Estimates for ideal, clean interfaces

| compound | theory | remark | work of separation [J/m²] |
|---|---|---|---|
| Fd-3m LiZn(110)/Fm-3m SrF2(110) stack | surrogate r²SCAN+rVV10 | this method failed a lab check: work of separation | 1.08 |
| P63/mmc Nb2AlC(0001)/Pnnm PtO2(100) stack | surrogate r²SCAN+rVV10 | this method failed a lab check: work of separation | 5.69 |
| Pm-3m KZnF3(110)/R-3m RbYS2(10-14) stack | surrogate r²SCAN+rVV10 | - | 0.54 |
| Pm-3m TbMg(100)/Im-3m Mo(111) stack | surrogate r²SCAN+rVV10 | - | 3.38 |
| P-6m2 NbN(10-10) on Cmcm CaAg(111) | surrogate r²SCAN+rVV10 | - | 2.1 |
| Rh(111) on SnO(001) (litharge structure) | surrogate r²SCAN+rVV10 | this method failed a lab check: a work of adhesion's change between two substrates | 2.07 |
| P42/mnm MoO2(001)/I41/a BaMoO4(001) stack | surrogate r²SCAN+rVV10 | this method failed a lab check: work of separation | 1.05 |
| P63/mmc Co(0001)/Ibam SiS2(100) stack | surrogate r²SCAN+rVV10 | this method failed a lab check: work of separation | 1.3 |
| P63/mmc AlTi4N3(0001) on P21/c TaON(100) | surrogate r²SCAN+rVV10 | this method failed a lab check: work of separation | 3.79 |
| Fm-3m Co2MnSi(110)/P4mm BaTiO3(100) stack | surrogate r²SCAN+rVV10 | this method failed a lab check: work of separation | 1.44 |
| R-3m PtCoO2(01-12) on P-6m2 MoP(0001) | surrogate r²SCAN+rVV10 | - | 3.84 |
| I-42d ZnGeAs2(101) on Pm-3m UO3(110) | surrogate r²SCAN+rVV10 | - | 0.79 |
| P-3m1 La2O2S(0001)/P-3m1 MgO2H2(0001) stack | surrogate r²SCAN+rVV10 | - | 0.72 |
| P-6m2 MoP(10-10)/P21/c TaON(11-1) stack | surrogate r²SCAN+rVV10 | this method failed a lab check: work of separation | 1.44 |
| Fm-3m RbCl(100)/P41212 TeO2(101) stack | surrogate r²SCAN+rVV10 | - | 0.4 |
| Pnma ZrGe(010)/Fm-3m Rb2TeCl6(100) stack | surrogate r²SCAN+rVV10 | this method failed a lab check: work of separation | 0.83 |
| Fm-3m LiBr(100) on F-43m GaN(110) | surrogate r²SCAN+rVV10 | - | 0.49 |
| I4/mcm Pt3Ge(112)/Cmcm ScGe2(010) stack | surrogate r²SCAN+rVV10 | - | 3.35 |
| P63/mmc WB2(0001)/Pm-3m YPt3(111) stack | surrogate r²SCAN+rVV10 | - | 5.15 |
| Pm-3m Sc3InN(100) on Fm-3m Be2C(111) | surrogate r²SCAN+rVV10 | this method failed a lab check: work of separation | 1.47 |
| R-3c Zr3O(10-11)/Fm-3m La(100) stack | surrogate r²SCAN+rVV10 | - | 2.31 |
| P-1 HfZrO4(001) [baddeleyite (001)]/Fd-3m Y2Ti2O7(100) stack | surrogate r²SCAN+rVV10 | - | 2.06 |
| Pm-3m NdHg(111) on P-3m1 SrZn2P2(0001) | surrogate r²SCAN+rVV10 | this method failed a lab check: work of separation | 1.59 |
| P63/mmc Dy(0001)/P63/mmc Zn(0001) stack | surrogate r²SCAN+rVV10 | - | 2.2 |
| Pd(111)/anti-anatase-type Mo2N(001) | surrogate r²SCAN+rVV10 | this method has passed no lab check, and failed one on pairs that react | 3.77 |
| P-3m1 Ag2F(10-10)/Fd-3m Ge(111) stack | surrogate r²SCAN+rVV10 | this method failed a lab check: work of separation | 1.65 |
| P6/mmm ScB2(10-11)/P63/mcm Ta5N6(0001) stack | surrogate r²SCAN+rVV10 | - | 3.04 |
| Fm-3m TaN(100)/P63/mmc Tc(10-10) stack | surrogate r²SCAN+rVV10 | - | 3.69 |
| P6/mmm LaCu2(0001)/P42/nmc ZrO2(100) stack | surrogate r²SCAN+rVV10 | this method failed a lab check: work of separation | 1.59 |
| I4/m Nb5Se4(110)/I-43d Y2C3(110) stack | surrogate r²SCAN+rVV10 | - | 1.76 |
| Cmcm ZrSi(001)/Cmcm Al2TiO5(010) stack | surrogate r²SCAN+rVV10 | this method failed a lab check: work of separation | 1.6 |
| P42/mnm TaO2(110)/R-3c AlF3(10-14) stack | surrogate r²SCAN+rVV10 | this method failed a lab check: work of separation | 1.2 |